Machine-learning estimates, not calculations

Calculations on CoAl(110) deposited on YSi(111) with ML-estimated r2SCAN+rVV10 (remark: this method has passed no lab check, and failed one on pairs that react) yield a reversible work per unit area to separate the interface into two free surfaces of 2.72 J/m^2.

Calculations on trigonal GeO2(10-10) on a palmierite-type Ba3P2O8(0001) substrate with ML-estimated r2SCAN+rVV10 yield a work per unit area to separate the interface into two free surfaces of 0.99 J/m^2.